Surrogate-model predictions for real and hypothetical materials.

We ran an ML model of a dielectric-dependent hybrid with spin–orbit coupling on Ba$_{0.5}$Ca$_{0.5}$Hf$_{0.25}$Sn$_{0.75}$O$_{3}$/KNbO$_{3}$ grown on AgTaO$_{3}$(001) (remark: this method failed a lab check) and found that its electron barrier from the first layer into the second is -1.93 eV.

We ran ML-PBEsol with spin–orbit coupling on Ga$_{4}$Ag$_{8}$Y (space group Pnnm) and found that its phonon-limited resistivity at 300 K is 23.9 μΩ cm.